Machine-learning estimates, not calculations

ML-DFT-r2SCAN gives vanadium hopping between interstitial positions in zinc-blende gallium antimonide (q = +1) a migration barrier of 0.79 eV. ML-estimated DFT-HSE06 predicts that vanadium substituting for C adjacent to Ga substituting for C in 4H-silicon carbide has a binding energy for neutral defects (energy released on pairing) of 1.56 eV.